Estimates, from a fitted model

# ML-estimated Debye temperature θ_D [K]; ML-estimated formation enthalpy [eV/atom]
GdSi2: 340, -0.61
Fe3Ti2Zr3 (P63/mcm, #193): 330, -0.23
AsIr: 290, -0.33
EuIn2Pd: 200, -0.71
Al1.01Co0.4802S0.0148Ni0.495: 540, -0.61
CaO5SrY2 (Immm, #71): 470, -3.61
Ga0.54HfMn2.46: 350, -0.30
PtTi4Yb: 270, -0.43
Co3Ge2: 410, -0.21
AgTe2Ti: 180, -0.56
C5Mo2Ti2TlY4: 410, -0.59
Pt0.8Ni0.95Ru0.05Sb: 240, -0.35
P3MoPt2: 370, -0.59
HfLa: 170, -0.04
MnGdGa: 280, -0.47
Au2NiSb: 170, -0.09
ScSi2Ir: 400, -0.96
Gd0.99Dy0.01SiRu: 300, -0.81
CoNiVSi: 390, -0.47
BaCa2Sb2: 210, -1.21
Sr2Te0.96W0.04CuO6 (I4/m, #87): 390, -2.17
Nd5Ga3: 210, -0.56
Ge3RuSr: 280, -0.48
Nb0.87S0.13: 300, -0.28